Surrogate-model predictions for real and hypothetical materials (not simulated directly):

1. Ni5GePd2 in Cmmm: ML-r2SCAN estimated bandgap energy 0.0 eV